{"formula": "Co2GeTe5", "sg": "P2/m", "xc": "ML-r2SCAN+rVV10", "shear modulus [GPa]": 25}
{"formula": "Cu2CdSiS4 (10-1) surface", "sg": "C2/m, no. 12", "xc": "ML-r2SCAN+rVV10", "ionization potential [eV]": 5.2}
{"formula": "AlSb/AlAs heterostructure (substrate: GaAs(110))", "xc": "ML-HSE06 + SOC", "remark": "this method failed a lab check", "hole barrier from the first layer into the second [eV]": 1.3}
{"formula": "CrAs3O9", "sg": "Cc, no. 9", "xc": "ML-HSE06", "predicted band gap [eV]": 4.4}